Neural-network predictions for known or invented materials (not simulated directly)

## Sc3Pt (R-3)
ML-DFT (r2SCAN) results
predicted E_gap: 0.00 eV

## SrYScO4 (Pnma), interstitial Ag
an ML model of the study of a defect (r²SCAN, against HSE06's band edges, with one trapped carrier's self-interaction removed) results
remark: further charges may be stable
defect formation energy at mid-gap under the most favorable growth conditions: 4.54 eV

## Cl12 Re2 S1 (P21/m, No. 11)
ML-r²SCAN+rVV10 results
electron effective mass: 15.2 mₑ

## Ru host with Cr solute at T = 600 K
ML-DFT (r2SCAN) results
grain-boundary segregation free energy ΔG_seg: -0.18 eV